Surrogate-model predictions

With ML-estimated HSE06, we obtain for a phosphorus substitutional on nitrogen neighboring an arsenic substitutional on nitrogen (P$_{N}$–As$_{N}$) in AlN a binding energy (positive if they attract) (As_N(+1) + P_N(0) → As_N–P_N(+1)) of 0.55 eV.
With ML-HSE06, we obtain for a tungsten substitutional on zirconium neighboring a lanthanum substitutional on hafnium (W$_{Zr}$–La$_{Hf}$) in HfZrO$_{4}$ (space group Pc) (atomically ordered alloy) a binding energy (positive if they attract) (Fermi level at the conduction band's bottom) of -0.09 eV.
With surrogate HSE06, we obtain for chromium in an interstitial position neighboring substitutional cobalt (Cr$_{i}$–Co$_{Si}$) in Si a binding energy (positive if they attract) (Co_Si(0) + Cr_i(+1) → Co_Si–Cr_i(+1)) of 0.89 eV.
Calculations on As on In's site next to N on P's site in zinc-blende InP (space group F-43m) with ML-HSE06 yield a binding energy (positive if they attract) (As_In(0) + N_P(0) → As_In–N_P(0)) of 0.62 eV.
Calculations on vanadium in an interstitial position neighboring a fluorine substitutional on oxygen in low quartz (SiO$_{2}$) with surrogate HSE06 yield a binding energy (positive if they attract) (between neutral defects) of 3.01 eV.
Calculations on hydrogen in an interstitial position neighboring a hafnium substitutional on gallium (H$_{i}$–Hf$_{Ga}$) in GaN with estimated HSE06 yield a binding energy (positive if they attract) (Hf_Ga(+1) + H_i(+1) → Hf_Ga–H_i(+2)) of -0.27 eV.
Calculations on an oxygen self-interstitial neighboring a silicon substitutional on oxygen (O$_{i}$–Si$_{O}$) in monoclinic HfO$_{2}$ with estimated HSE06 yield a binding energy (positive if they attract) (Si_O(+6) + O_i(0) → Si_O–O_i(+6)) of 2.12 eV.
Calculations on a sodium substitutional on aluminum neighboring a molybdenum substitutional on aluminum (Na$_{Al}$–Mo$_{Al}$) in alpha-Al$_{2}$O$_{3}$ with surrogate HSE06 yield a binding energy (positive if they attract) (Fermi level at the conduction band's bottom) of -1.12 eV.